A fitted model's guesses for materials that may not exist.

| Formula | Symmetry | Method | Reflectance at a wavelength of 650 nm [%] |
|---|---|---|---|
| alpha-molybdenum monoboride | - | ML-DFT (r2SCAN) | 63 |
| AuZnSb4 | I4mm | ML-DFT (r2SCAN) | 74 |
| orthorhombic PtZn$_2$Ge | Pmc2$_1$ | ML-DFT (r2SCAN) | 60 |
| rhombohedral Nb$_3$TiCa$_4$P$_8$ | R$\bar{3}$m | ML-DFT (r2SCAN) | 39 |
| Ba2Rh5Se4 | Fmmm | ML-DFT (r2SCAN) | 47 |
| tetragonal Y$_2$SiSe | P4/mmm | ML-DFT (r2SCAN) | 37 |
| monoclinic Au$_2$CuCa$_2$ | C2/m | ML-DFT (r2SCAN) | 60 |
| tetragonal GaNb$_2$Ta$_7$B$_4$ | I$\bar{4}$2m | ML-DFT (r2SCAN) | 52 |
| orthorhombic Nb$_2$Lu$_2$C$_3$ | Fmm2 | ML-DFT (r2SCAN) | 45 |
| orthorhombic Pd$_7$AgNiGa | Cmmm | ML-DFT (r2SCAN) | 67 |
| hexagonal Y$_{10}$Ge$_3$P$_3$ | P$\bar{6}$2m | ML-DFT (r2SCAN) | 43 |
| hexagonal TiAu$_3$Sb$_5$ | P6$_3$/mcm | ML-r2SCAN+rVV10 | 65 |
| Nd3PbN | Pm-3m | ML-r2SCAN+rVV10 | 49 |
| monoclinic NbZn | P2$_1$/m | ML-DFT (r2SCAN) | 57 |
| hexagonal Pd$_7$Ir$_4$Zn$_{15}$Al$_9$ | P$\bar{6}$2m | ML-DFT (r2SCAN) | 60 |
| RuPdZnAl | F-43m | ML-DFT (r2SCAN) | 52 |
| ZnGa2 | I4/mmm | ML-DFT (r2SCAN) | 90 |
| ScRuCuGa | C2/m | ML-DFT (r2SCAN) | 52 |
| orthorhombic Zn$_2$AuLaSi | Pmn2$_1$ | ML-DFT (r2SCAN) | 51 |
| orthorhombic In$_5$Pd$_6$Ba$_3$ | Pmmn | ML-DFT (r2SCAN) | 59 |
| CeCo4B4-type B4DyRh4 | - | ML-DFT (r2SCAN) | 54 |
| tetragonal GaZn$_2$Ir$_4$Si | P4/mmm | ML-DFT (r2SCAN) | 45 |
| orthorhombic AgPd$_5$Ba$_{12}$ | Cmc2$_1$ | ML-r2SCAN+rVV10 | 53 |
| trigonal Sn$_2$Ti$_3$HfC$_2$ | P3m1 | ML-DFT (r2SCAN) | 48 |
| In4DyS5 | I4/mmm | ML-r2SCAN+rVV10 | 22 |
| rhombohedral AgPt$_2$RhCa$_4$ | R$\bar{3}$m | ML-DFT (r2SCAN) | 71 |
| orthorhombic Bi$_2$Ag$_4$TiCa$_{11}$As$_2$ | Pmmn | ML-DFT (r2SCAN) | 40 |
| hexagonal Hf$_6$Ge$_2$P | P$\bar{6}$2m | ML-DFT (r2SCAN) | 62 |
| tetragonal ordered Mg$_{2.5}$Zn$_{0.5}$Fe$_2$ | P4/mmm | ML-DFT (r2SCAN) | 65 |
| orthorhombic PtMo$_3$Ti$_4$ | Pmmm | ML-DFT (r2SCAN) | 60 |
| orthorhombic Al$_5$Ni$_2$La | Immm | ML-DFT (r2SCAN) | 53 |
| tetragonal SnGa$_4$Sr$_5$ | P4/mmm | ML-DFT (r2SCAN) | 69 |